Machine-learning estimates, not calculations

MgO(100) [Fm-3m] covered by BaNb4O6(100) [P4/mmm] | ML-estimated r2SCAN+rVV10 (remark: this method failed a lab check: work of separation) | ideal work of separation 2.58 J/m²
SnS2(0001) [P-3m1] covered by SrIn2P2(0001) [P63/mmc] | ML-estimated r2SCAN+rVV10 | ideal work of separation 0.75 J/m²
Mg(10-11) [P63/mmc] covered by MoGe2(001) [Pnma] | ML-estimated r2SCAN+rVV10 | ideal work of separation 2.34 J/m²
SiO2(001) [P41212] covered by Pt2Ge(10-10) [P-62m] | ML-estimated r2SCAN+rVV10 (remark: this method failed a lab check: work of separation) | ideal work of separation 1.76 J/m²
I4/mcm Ir3Si(001) on Pm-3m YAg(110) | ML-estimated r2SCAN+rVV10 | ideal work of separation 4.27 J/m²
CuInS2(110) [I-42d] covered by Mo2GaC(0001) [P63/mmc] | ML-estimated r2SCAN+rVV10 (remark: this method failed a lab check: work of separation) | ideal work of separation 2.96 J/m²
Li2Se(111) [Fm-3m] covered by SrSe(100) [Fm-3m] | ML-estimated r2SCAN+rVV10 | ideal work of separation 0.39 J/m²
Pm-3n W(100) on P6/mmm LaGa2(0001) | ML-estimated r2SCAN+rVV10 | ideal work of separation 3.96 J/m²
KDyS2(0001) [R-3m] covered by Nb4O5(201) [P42/nmc] | ML-estimated r2SCAN+rVV10 (remark: this method failed a lab check: work of separation) | ideal work of separation 0.38 J/m²
Pnma Cr3C(010) on Fd-3m Ge(111) | ML-estimated r2SCAN+rVV10 (remark: this method failed a lab check: work of separation) | ideal work of separation 3.87 J/m²
WC(10-10) [P-6m2] covered by CaAg(010) [Cmcm] | ML-estimated r2SCAN+rVV10 | ideal work of separation 2.28 J/m²
Bi2O2Se(101) [I4/mmm] covered by RbHoO2(0001) [R-3m] | ML-estimated r2SCAN+rVV10 | ideal work of separation 0.41 J/m²
CaCl2(110) [Pnnm] covered by Ca2SiO4(010) [Pnma] | ML-estimated r2SCAN+rVV10 | ideal work of separation 0.84 J/m²
ScPtSb(110) [F-43m] covered by YCrO3(001) [Pnma] | ML-estimated r2SCAN+rVV10 | ideal work of separation 1.8 J/m²
NbSe2(0001) [P63/mmc] covered by PdSi(011) [Pnma] | ML-estimated r2SCAN+rVV10 | ideal work of separation 1.04 J/m²
interface between Y(0001) and YF3(001) | ML-estimated r2SCAN+rVV10 (remark: this method failed a lab check: a work of adhesion's change between two substrates) | ideal work of separation 1.27 J/m²